Surrogate-model predictions

ilmenite-type CaSnO₃(011̄2) grown on cubic NaBr(110) | estimated r²SCAN+rVV10 | ideal work of separation (W_sep) 0.58 J/m^2
Mg(0001)/zircon-type YPO₄(100) interface | estimated r²SCAN+rVV10 (remark: this method failed a lab check: a work of adhesion's change between two substrates) | separation work 0.7 J/m^2
orthorhombic YF₃(010) grown on tetragonal ZrO₂(100) | estimated r²SCAN+rVV10 | ideal work of separation (W_sep) 1.18 J/m^2
CrB-type NiB(010) grown on chalcopyrite MgGeP₂(100) | estimated r²SCAN+rVV10 (remark: this method failed a lab check: work of separation) | ideal work of separation (W_sep) 1.75 J/m^2